formula & symmetry & functional & remark & top zone-centre optical mode [cm^-1] \\
\hline
Li$_{6}$RuH$_{8}$ & No. 225 & ML-r²SCAN & without LO-TO splitting & 1616 \\